Estimates, from a fitted model

For each compound: ML-estimated band gap [eV]; ML-estimated shear modulus [GPa]; ML-estimated thermal conductivity k [W/(m K)]; ML-estimated volume per atom [Å³]; ML-estimated hardness [GPa]
Tb1.92Y0.08O3 is 4.7, 64, 5.3, 15.4, 8
KGaSiS₄ is 3.9, 13.4, 1.52, 25, 2.3
Hg3AsSe3.8S0.2Br is 2.1, 12.5, 0.327, 27, 0.8
Cs₁.₈Rb₀.₂SnI₆ is 1.3, 4.97, 0.411, 44, 0.65
cadmium tin nitride is 0.9, 55, 29.4, 15.1, 7.4
Sr₂Bi₂S₃O₂ is 1.8, 23.8, 1.14, 23, 2.1
CsSmCdS₃ is 3.1, 16.8, 1.02, 29, 1.9
Ba₂Mn₂Se₃O₁₅ is 2.4, 28.4, 2.12, 14.1, 3.9
Ag₂MgS₂ is 1.9, 22.9, 0.63, 19.1, 1.0
CaZr₀.₁Ti₀.₉O₃ is 3.4, 102, 3.05, 11.4, 9
Rb₃Hf₀.₄Ti₂.₆Te₁₁ [P2₁/c] is 0.57, 10.9, 0.54, 34, 1.2
Sn₁.₀₁In₀.₀₁Ga₀.₀₀₇Al₀.₀₀₃Te [Fm3̄m] is 0.24, 21.0, 3.20, 32, 0.53
Zn0.34Cd0.66S is 2.7, 21.7, 5.5, 23, 1.5
In₁.₃₉Ga₀.₆₁CuS₃.₅ is 1.7, 26.3, 2.01, 21, 3.1
CaSi₆N₈ is 3.9, 107, 10.2, 11.3, 20
KErZnTe3 is 1.8, 14.1, 0.99, 33, 1.4